ML estimates for known or invented materials (not first-principles results).

According to ML-r²SCAN+rVV10 with HSE06 band edges, a WS₂(0001)/BaSnO₃(100) stack, lattice match 2 has a valence offset (film less substrate) of 1.16 eV.
At the ML-r²SCAN+rVV10 with HSE06 band edges level, a Cu₂CdSnTe₄(101)/SrMg₂N₂(0001) stack, lattice match 2 shows a valence offset (film less substrate) of 0.35 eV.